Machine-learning estimates, not calculations

surrogate HSE06 predicts that Ca at a Ga site next to Re in place of one Ga atom in zinc-blende GaP (remark: shallow levels aren't counted) has a E(+1/0) − E_VBM of 0.72 eV.
estimated HSE06 predicts that magnesium replacing a zirconium atom next to a vacancy on the zirconium site in monoclinic ZrO2 (remark: shallow levels aren't counted) has a thermodynamic -4/-6 level above the valence band of 2.62 eV.
estimated HSE06 predicts that a manganese interstitial beside an extra, interstitial chlorine atom in β-Ga2O3 (remark: shallow levels aren't counted) has a ε(+3/+2) above the valence band maximum of 1.87 eV.
ML-estimated HSE06 gives the As_Si-N_i complex in α-quartz SiO2 (space group P3221) (remark: shallow levels aren't counted) a transition level above valence band (+2/+1) of 0.72 eV.
ML-estimated HSE06 gives Li at an interstitial site next to Zr on the Ga sublattice in zinc-blende GaSb (remark: shallow levels aren't counted) a +2/0 level, VBM-referenced of 0.62 eV.
ML-predicted HSE06 gives Sb on the Al sublattice paired with substitutional Ge on the La site at nearest-neighbour distance in rhombohedral LaAlO3 (space group R-3c) (remark: shallow levels aren't counted) a +1/-1 level relative to the VBM of 3.89 eV.
surrogate HSE06 predicts that Y on Al's site next to interstitial Ni in α-Al2O3 (remark: shallow levels aren't counted) has a transition level above valence band (-1/-2) of 7.98 eV.
ML-predicted HSE06 gives a complex of a single O vacancy and the Ge_Ti substitutional defect at nearest-neighbour separation in rutile TiO2 (remark: shallow levels aren't counted) a transition level above valence band (+2/+1) of 3.09 eV.